Machine-learning estimates for real and hypothetical materials (not simulated directly):

Zn0.8125Mg0.1875Se/Al0.4375Ga0.5625As on Zn0.5Mg0.5Se(001) by ML-HSE06 + spin-orbit coupling (remark: this method failed a lab check) -> conduction band discontinuity ΔEc (positive if higher in Al0.4375Ga0.5625As) 0.22 eV
In0.8125Ga0.1875As0.375P0.625/In0.0625Al0.5Ga0.4375Sb interface grown on AlP(110) by ML-HSE06 + spin-orbit coupling (remark: this method failed a lab check) -> conduction band discontinuity ΔEc (positive if higher in In0.0625Al0.5Ga0.4375Sb) -0.01 eV